ML estimates for real and hypothetical materials (not first-principles results):

crystal & space group & method & hole density of states mass [m_e] \\
\hline
Rb2MoO2F4 & Cmc2_1 & ML-r2SCAN & 20.3 \\
Ca6MnSe8 & Fm-3m & ML-r2SCAN & 2.14 \\
MgZr2U2P4Se21 & Fddd & ML-r2SCAN+rVV10 & 5.2 \\
ZnBePN3 & Pna2_1 & ML-r2SCAN & 1.95 \\
AgMg2InTe4 & I-42m & ML-r2SCAN+rVV10 & 1.75 \\
Y3ScO6 & R-3 & ML-r2SCAN & 11.0 \\
Dy4Zr3O12 & P1 & ML-r2SCAN & 9.4 \\
Fr3Hg2Cl2F5 & I4/mmm & ML-r2SCAN+rVV10 & 4.4 \\
Nd6O7Se2 & P2/m & ML-r2SCAN & 2.64 \\
Cd(H2PO2)2 & C2/c & ML-r2SCAN+rVV10 & 5.7 \\
RaCoO2 & Cmcm & ML-r2SCAN & 6.5 \\
Ag2BiScS4 & Pmn21 & ML-r2SCAN & 2.04 \\
Y2MnS4 & Fd-3m & ML-r2SCAN+rVV10 & 2.73 \\
Y6MnGe2S14 & P3 & ML-r2SCAN & 7.7 \\
Cs2GaP2 & Cmcm & ML-r2SCAN+rVV10 & 2.77 \\
C7H7CoGaO6 & C2/c & ML-r2SCAN+rVV10 & 14.8 \\
Ra11V12O36 & P1 & ML-r2SCAN+U & 5.6 \\
AgLiBaO2 & C2/m & ML-r2SCAN & 5.0 \\
GeRuTe & P2_1/c & ML-r2SCAN & 1.58 \\
BiCd2WO6 & R3 & ML-r2SCAN & 5.0 \\
SrSiTeS6 & P-31c & ML-r2SCAN & 6.7 \\
Pb3CdZn2O6(OH)6 & Pnc2 & ML-r2SCAN+rVV10 & 3.76 \\
Si2FeV3(PO4)6 & Pm & ML-r2SCAN+U & 8.0 \\
AlAsS3 & C2/m & ML-r2SCAN+rVV10 & 3.06 \\